Surrogate-model predictions

[ML-estimated HSE06] 3C-SiC (F-43m), B on C's site next to La on C's site: association energy for B_C(0) + La_C(+2) → B_C–La_C(+2) = 1.68 eV
[estimated HSE06] bixbyite In2O3, Ca substituting for In next to substitutional Zn on the In sublattice: binding energy of the neutral pair = 1.09 eV
[ML-predicted HSE06] silicon, C_i-Ni_i complex: energy released by the reaction C_i(0) + Ni_i(0) → C_i–Ni_i(0) = 0.88 eV